Machine-learning estimates for materials that may not exist (not calculations)

ML-r2SCAN+rVV10 run on HgCl2 [P-3m1], (0001) slab finished: ionization potential (IP) = 7.9 eV
ML-r2SCAN+rVV10 with HSE06 band edges run on α-ZnAl2S4 (110) on a hexagonal ZnO (10-10) substrate finished: barrier height for holes going from the film to the substrate = 0.4 eV
ML-r2SCAN+rVV10 with HSE06 band edges run on cubic InAs (110) on a cubic MgSe (100) substrate finished: barrier height for holes going from the film to the substrate = 0.8 eV
ML-r2SCAN+rVV10 run on LaCuMg4 [Cmcm], (111) surface finished: surface energy γ = 1.1 J/m²
ML-HSE06 with spin–orbit coupling run on ZnCdSe (Zn content 37.5%)/AlAsSb (Sb content 75%) heterostructure on a (001) InP substrate (remark: this method failed a lab check) finished: barrier height for electrons going from the first layer to the second layer = 0.9 eV
ML-DFT (r2SCAN) run on CdCl2 [Fm-3m] finished: compression modulus = 38 GPa
ML-r2SCAN+rVV10 run on amorphous Fe53Lu47 oxynitride with 48% N (remark: a learned potential made the glass) finished: material density = 7.9 g/cm³
ML-DFT (r2SCAN) run on Sr3Pd2 [R-3], Pd and Sr on each other's sites, charge: 0 finished: total energy change on exchanging the positions of two nearby atoms = 2.8 eV
ML-DFT (r2SCAN) run on Y4Au5Sb5 [I-4] finished: shear modulus = 39 GPa
ML-r2SCAN+rVV10 run on cubic ScSe (100)/cubic Ge (100) stack (remark: this method failed a lab check) finished: interfacial work of separation = 1.3 J/m²
ML-HSE06 with spin–orbit coupling run on In0.4375Ga0.5625As0.1875P0.8125/AlAs heterostructure on a (001) InP substrate (remark: this method failed a lab check) finished: barrier height for electrons going from the first layer to the second layer = 0.2 eV
ML-r2SCAN+rVV10 run on non-crystalline 63.2BaO–20ZrO2–11.6PbO–5.3Ta2O5 (mol%) (remark: a learned potential made the glass) finished: material density = 6.0 g/cm³
ML-HSE06 with spin–orbit coupling run on AlGaSb (Al content 43.75%)/InGaP (In content 81.25%) heterostructure on a (001) InP substrate (remark: this method failed a lab check) finished: barrier height for holes going from the first layer to the second layer = 1.0 eV
ML-r2SCAN+U run on Na5CoF8 [Cmmm] finished: electron band mass = 44 m₀
ML-r2SCAN+rVV10 run on non-crystalline Hf0.59Al0.34B0.07O0.718N0.718 (remark: a learned potential made the glass) finished: elastic modulus = 165 GPa
ML-r2SCAN+rVV10 run on BaCa2Sc4Cu2Te6Se4 [Cmcm] finished: κL (avg., isotopically pure, 300 K, r2SCAN-BTE) = 1.5 W m-1 K-1